ML estimates for real and hypothetical materials (not simulated directly)

When tetragonal SrOsO$_4$ (No. 76) is calculated with ML-r2SCAN, the m$_e$* is 8.2 m0.

We ran ML-r2SCAN on tetragonal La$_2$PoSF$_2$ (No. 99) and found that its m$_e$* is 0.44 m0.

We ran ML-r2SCAN+rVV10 on SrLaAgTeS2 (Cmcm) and found that its m$_e$* is 1.03 m0.

When CsCa2NbO5 (Immm) is calculated with ML-r2SCAN, the m$_e$* is 1.40 m0.

We ran ML-r2SCAN+U on triclinic MgLi$_{13}$O$_{18}$ (No. 2) and found that its m$_e$* is 5.8 m0.

We ran ML-r2SCAN+rVV10 on trigonal SrCa$_2$Pb$_9$S$_{12}$ (No. 159) and found that its m$_e$* is 0.31 m0.

We ran ML-r2SCAN on monoclinic titanium(IV) carbonate (No. 14) and found that its m$_e$* is 1.18 m0.

When Li4FeI6F (F-43m) is calculated with ML-r2SCAN+U+rVV10, the m$_e$* is 10.5 m0.

When rhombohedral Cs$_3$Ga$_{13}$As$_{10}$ (No. 148) is calculated with ML-r2SCAN, the m$_e$* is 0.195 m0.

When tetragonal SrTaRhO$_5$ (No. 141) is calculated with ML-r2SCAN, the m$_e$* is 0.64 m0.

We ran ML-r2SCAN on rhombohedral thallium antimony disulfide (No. 148) and found that its m$_e$* is 0.56 m0.

We ran ML-r2SCAN+rVV10 on triclinic C$_{24}$H$_{22}$ZnN$_4$O$_2$ (No. 2) and found that its m$_e$* is 7.6 m0.

We ran ML-r2SCAN+rVV10 on triclinic C$_{16}$H$_{17}$AlClNS (No. 2) and found that its m$_e$* is 6.6 m0.

When K4Tb2Mo2N6O27 (C2/c) is calculated with ML-r2SCAN+rVV10, the m$_e$* is 18.6 m0.

We ran ML-HSE06 with spin-orbit coupling where it matters, over all directions on rhombohedral LiLuO$_2$ (No. 166) and found that its m$_e$* is 0.55 m0.

When monoclinic C$_{11}$H$_{15}$N$_5$O$_6$ (No. 4) is calculated with ML-r2SCAN+rVV10, the m$_e$* is 11.8 m0.